Estimates for ideal, clean interfaces

orthorhombic SrNbO$_{3}$(010)/cubic Pd$_{3}$Sn(100) junction by surrogate r2SCAN+rVV10 -> work of separation 2.8 J m-2
cubic CoGa(110)/hexagonal Tm(10-10) junction by surrogate r2SCAN+rVV10 -> work of separation 3.2 J m-2
CuZn(110) on TaC(110) (rock salt structure) by surrogate r2SCAN+rVV10 (remark: this method has passed no lab check, and failed one on pairs that react) -> work of separation 3.4 J m-2
P-6m2 ZrTe(10-10) on P4mm PbTiO3(100) by surrogate r2SCAN+rVV10 (remark: this method failed a lab check: work of separation) -> work of separation 0.4 J m-2
P63/mcm Ti5Si3(0001) on Pmn21 Cu3PSe4(010) by surrogate r2SCAN+rVV10 (remark: this method failed a lab check: work of separation) -> work of separation 3.2 J m-2
Fm-3m HoTe(100) on P-3m1 Mg3Sb2(10-11) by surrogate r2SCAN+rVV10 (remark: this method failed a lab check: work of separation) -> work of separation 0.8 J m-2
cubic CoAl(111)/hexagonal Nb$_{3}$S$_{4}$(10-10) junction by surrogate r2SCAN+rVV10 -> work of separation 2.7 J m-2
tetragonal FePt(001)/orthorhombic LiC(101) junction by surrogate r2SCAN+rVV10 (remark: this method failed a lab check: work of separation) -> work of separation 2.6 J m-2
trigonal Ta$_{2}$C(10-10)/hexagonal TiB$_{2}$(0001) junction by surrogate r2SCAN+rVV10 -> work of separation 6.3 J m-2
trigonal Co$_{2}$AlSi$_{2}$(0001)/bcc Cs(110) junction by surrogate r2SCAN+rVV10 -> work of separation 1.1 J m-2
Pnma ZrGe(001) on P21/m NbSe3(10-1) by surrogate r2SCAN+rVV10 -> work of separation 0.8 J m-2
cubic NbC(100)/tetragonal Co$_{2}$B(101) junction by surrogate r2SCAN+rVV10 -> work of separation 3.7 J m-2